Estimated by a model fitted to DFT

ML-estimated HSE06 hybrid DFT gives interstitial F next to interstitial Li in monoclinic HfO2 (P21/c) (remark: shallow levels aren't counted) a transition level above valence band (0/-2) of 5.68 eV.
estimated HSE06 hybrid DFT gives the W_{Al}–Te_{O} center in α-Al2O3 (R-3c) a binding energy (positive if they attract) (Te_O(0) + W_Al(-2) → Te_O–W_Al(-2)) of 1.3 eV.
ML-estimated HSE06 hybrid DFT predicts that the Si_{Ge}–Mg_{Ge} center in quartz-type GeO2 (remark: shallow levels aren't counted) has a transition level above valence band (0/-1) of 2.57 eV.
ML-HSE06 hybrid DFT gives the Fe_{i}–F_{N} center in hexagonal GaN a binding energy (positive if they attract) (between neutral defects) of 0.89 eV.